# ML estimates for materials that may not exist

With ML-r2SCAN+rVV10, we obtain for the TaOsS4 homobilayer (remark: this method failed a lab check) a work of adhesion of 0.362 J/m².

With ML-r2SCAN+rVV10, we obtain for the FeCl3 homobilayer (remark: this method failed a lab check) a work of adhesion of 0.192 J/m².

Calculations on the Pt2TlSe3 homobilayer with ML-r2SCAN+rVV10 (remark: this method failed a lab check) yield a work of adhesion of 0.478 J/m².

With ML-r2SCAN+rVV10, we obtain for the RuOBr2 homobilayer (remark: this method failed a lab check) a work of adhesion of 0.276 J/m².

Calculations on the InSeBr homobilayer with ML-r2SCAN+rVV10 (remark: this method failed a lab check) yield a work of adhesion of 0.204 J/m².

With ML-r2SCAN+rVV10, we obtain for bilayer PdNBr (space group 59) (remark: this method failed a lab check) a work of adhesion of 0.271 J/m².

Calculations on the AlTe homobilayer with ML-r2SCAN+rVV10 (remark: this method failed a lab check) yield a work of adhesion of 0.215 J/m².

Calculations on the In2Se5 homobilayer with ML-r2SCAN+rVV10 (remark: this method failed a lab check) yield a work of adhesion of 0.317 J/m².

Calculations on bilayer MnCoTe4 with ML-r2SCAN+rVV10 (remark: this method failed a lab check) yield a work of adhesion of 0.512 J/m².

With ML-r2SCAN+rVV10, we obtain for the InSe homobilayer (remark: this method failed a lab check) a work of adhesion of 0.240 J/m².

With ML-r2SCAN+rVV10, we obtain for bilayer CoNiTe4 (remark: this method failed a lab check) a work of adhesion of 0.713 J/m².

Calculations on the GaGeS3 homobilayer with ML-r2SCAN+rVV10 (remark: this method failed a lab check) yield a work of adhesion of 0.254 J/m².

Calculations on the Ti2SiSe4 homobilayer with ML-r2SCAN+rVV10 (remark: this method failed a lab check) yield a work of adhesion of 0.335 J/m².

With ML-r2SCAN+rVV10, we obtain for the Nb2PtSe6 homobilayer (remark: this method failed a lab check) a work of adhesion of 0.354 J/m².

With ML-r2SCAN+rVV10, we obtain for the Cu2Br(OH)3 homobilayer (remark: this method failed a lab check) a work of adhesion of 0.668 J/m².

Calculations on the Ta2Te homobilayer with ML-r2SCAN+rVV10 (remark: this method failed a lab check) yield a work of adhesion of 0.524 J/m².

With ML-r2SCAN+rVV10, we obtain for the YOBr homobilayer (remark: this method failed a lab check) a work of adhesion of 0.242 J/m².

With ML-r2SCAN+rVV10, we obtain for bilayer NbTe2Cl2 (remark: this method failed a lab check) a work of adhesion of 0.247 J/m².

With ML-r2SCAN+rVV10, we obtain for bilayer In2Te5 (space group 15) (remark: this method failed a lab check) a work of adhesion of 0.283 J/m².

With ML-r2SCAN+rVV10, we obtain for bilayer TiVS4 (remark: this method failed a lab check) a work of adhesion of 0.345 J/m².

With ML-r2SCAN+rVV10, we obtain for bilayer NbRhTe4 (remark: this method failed a lab check) a work of adhesion of 0.367 J/m².

With ML-r2SCAN+rVV10, we obtain for bilayer bismuth (remark: this method failed a lab check) a work of adhesion of 0.374 J/m².

With ML-r2SCAN+rVV10, we obtain for the HfTeSe4 homobilayer (remark: this method failed a lab check) a work of adhesion of 0.276 J/m².

With ML-r2SCAN+rVV10, we obtain for the NbReTe4 homobilayer (remark: this method failed a lab check) a work of adhesion of 0.347 J/m².

Calculations on bilayer Li2WSe4 with ML-r2SCAN+rVV10 (remark: this method failed a lab check) yield a work of adhesion of 0.205 J/m².

With ML-r2SCAN+rVV10, we obtain for bilayer NbSeS (remark: this method failed a lab check) a work of adhesion of 0.370 J/m².

Calculations on the Ta2PdTe6 homobilayer with ML-r2SCAN+rVV10 (remark: this method failed a lab check) yield a work of adhesion of 0.352 J/m².

With ML-r2SCAN+rVV10, we obtain for the Ni2AsTe2 homobilayer (remark: this method failed a lab check) a work of adhesion of 0.379 J/m².

With ML-r2SCAN+rVV10, we obtain for the RuBr3 homobilayer (remark: this method failed a lab check) a work of adhesion of 0.230 J/m².

Calculations on the ThTiSe4 homobilayer with ML-r2SCAN+rVV10 (remark: this method failed a lab check) yield a work of adhesion of 0.299 J/m².

Calculations on the FeI2 homobilayer with ML-r2SCAN+rVV10 (remark: this method failed a lab check) yield a work of adhesion of 0.216 J/m².

Calculations on bilayer NiSeO3 with ML-r2SCAN+rVV10 (remark: this method failed a lab check) yield a work of adhesion of 0.344 J/m².